Estimates from a network trained on simulations for real and hypothetical materials:

[ML-r2SCAN] amorphous SiO2/HfO2 with a mixed-oxide dipole layer (75% Sc, 25% P) (remark: a learned potential made the glass; this method failed a lab check; the HfO2 is largely crystalline): threshold-voltage change (ΔVTH) = -0.200 V
[ML-r2SCAN] amorphous SiO2/HfO2 with a mixed-oxide dipole layer (75% Ti, 25% Mg) (remark: a learned potential made the glass; this method failed a lab check; the HfO2 is largely crystalline): threshold-voltage change (ΔVTH) = -0.132 V
[ML-r2SCAN] amorphous SiO2/HfO2 with a mixed-oxide dipole layer (50% Ce, 50% Li) (remark: a learned potential made the glass; this method failed a lab check; the HfO2 is largely crystalline): threshold-voltage change (ΔVTH) = -0.726 V
[ML-r2SCAN] amorphous SiO2/HfO2 with a mixed-oxide dipole layer (75% Sn, 25% Yb) (remark: a learned potential made the glass; this method failed a lab check; the HfO2 is largely crystalline): threshold-voltage change (ΔVTH) = -0.052 V